ML estimates (not simulated directly)

We ran ML-r2SCAN+rVV10 on amorphous Nb65Si22Ca13 oxynitride with 50% N (remark: a learned potential made the glass) and found that its Young's modulus is 121 GPa.
When amorphous Sb28Sn5Se37S30 is calculated with ML-r2SCAN+rVV10 (remark: a learned potential made the glass), the Young's modulus is 20.0 GPa.
We ran ML-r2SCAN+rVV10 on amorphous 56.2HfO<sub>2</sub>-35.7ZrO<sub>2</sub>-8.1Ta<sub>2</sub>O<sub>5</sub> (mol%) (remark: a learned potential made the glass) and found that its Young's modulus is 138 GPa.
We ran ML-r2SCAN+rVV10 on a-S62Te15Zn23 (remark: a learned potential made the glass) and found that its Young's modulus is 24.3 GPa.
When a-Al0.46B0.3Si0.24OxNy (N/(N+O) = 0.21) is calculated with ML-r2SCAN+rVV10 (remark: a learned potential made the glass), the Young's modulus is 114 GPa.
We ran ML-r2SCAN+rVV10 on a-Si0.67B0.33OxNy (N/(N+O) = 0.64) (remark: a learned potential made the glass) and found that its Young's modulus is 161 GPa.
When a-Hf0.79Al0.21OxNy (N/(N+O) = 0.22) is calculated with ML-r2SCAN+rVV10 (remark: a learned potential made the glass), the Young's modulus is 162 GPa.
When amorphous In75Sn11Zn7Fe7 oxide is calculated with ML-r2SCAN+rVV10 (remark: a learned potential made the glass), the Young's modulus is 110 GPa.